1. a-AlSiBON (34.6 at.% Al, 4.6 at.% Si, 3 at.% B, 42.2 at.% O and 15.6 at.% N): ML-r2SCAN meta-GGA (remark: a learned potential made the glass) static relative permittivity εr 8.4
2. a-Te-Se-Ge (23 at.% Se and 19 at.% Ge, balance Te): ML-r2SCAN meta-GGA (remark: a learned potential made the glass) static relative permittivity εr 20.6
3. amorphous Ti41La36Ni23 oxide: ML-r2SCAN meta-GGA (remark: a learned potential made the glass) static relative permittivity εr 23.0
4. amorphous tin gallium indium zinc oxide (Ga/(Sn+Ga+In+Zn) = 0.24, In/(Sn+Ga+In+Zn) = 0.08, Zn/(Sn+Ga+In+Zn) = 0.07): ML-r2SCAN meta-GGA (remark: a learned potential made the glass) static relative permittivity εr 14.2
5. amorphous silicon yttrium aluminum oxide (Y/(Si+Y+Al) = 0.21, Al/(Si+Y+Al) = 0.13): ML-r2SCAN meta-GGA (remark: a learned potential made the glass) static relative permittivity εr 6.79
6. a-HfZrON (17.4 at.% Hf, 16.8 at.% Zr, 60.5 at.% O and 5.3 at.% N): ML-r2SCAN meta-GGA (remark: a learned potential made the glass) static relative permittivity εr 22.6
7. a-Bi-Sb-Ge-Se (32 at.% Sb, 22 at.% Ge and 7 at.% Se, balance Bi): ML-r2SCAN meta-GGA (remark: a learned potential made the glass) static relative permittivity εr 37.8
8. a-HfSiAlON (25.5 at.% Hf, 8.6 at.% Si, 3.4 at.% Al, 40.6 at.% O and 21.9 at.% N): ML-r2SCAN meta-GGA (remark: a learned potential made the glass) static relative permittivity εr 17.3
9. amorphous Sn63Ba24Zr13 oxide: ML-r2SCAN meta-GGA (remark: a learned potential made the glass) static relative permittivity εr 14.7
10. amorphous boron indium germanium oxide (B0.76In0.19Ge0.05O1.525): ML-r2SCAN meta-GGA (remark: a learned potential made the glass) static relative permittivity εr 6.04
11. amorphous Mg69Zn17Ca9P5 oxide: ML-r2SCAN meta-GGA (remark: a learned potential made the glass) static relative permittivity εr 10.5
12. amorphous lanthanum magnesium oxide (Mg/(La+Mg) = 0.34): ML-r2SCAN meta-GGA (remark: a learned potential made the glass) static relative permittivity εr 22.7
13. amorphous Si55Al28Hf17 oxynitride with 50% N: ML-r2SCAN meta-GGA (remark: a learned potential made the glass) static relative permittivity εr 9.9
14. amorphous lanthanum titanium zirconium silicon oxide (Ti/(La+Ti+Zr+Si) = 0.16, Zr/(La+Ti+Zr+Si) = 0.09, Si/(La+Ti+Zr+Si) = 0.04): ML-r2SCAN meta-GGA (remark: a learned potential made the glass) static relative permittivity εr 24.5
15. a-Si-Hf-O (cation ratio Si:Hf = 76:24): ML-r2SCAN meta-GGA (remark: a learned potential made the glass) static relative permittivity εr 5.69
16. a-AlBON (34.9 at.% Al, 7.2 at.% B, 47.5 at.% O and 10.4 at.% N): ML-r2SCAN meta-GGA (remark: a learned potential made the glass) static relative permittivity εr 8.1